# A fitted model's guesses for real and hypothetical materials (not calculations)

strontium stannate/Ba<sub>0.5</sub>Sr<sub>0.5</sub>ZrO<sub>3</sub> heterojunction, strained to Sr<sub>0.5</sub>Pb<sub>0.5</sub>TiO<sub>3</sub> (001) / an ML model of a dielectric-dependent hybrid + spin-orbit coupling (remark: this method failed a lab check) / E<sub>v</sub>(SrSnO<sub>3</sub>) - E<sub>v</sub>(Ba<sub>0.5</sub>Sr<sub>0.5</sub>ZrO<sub>3</sub>) -0.33 eV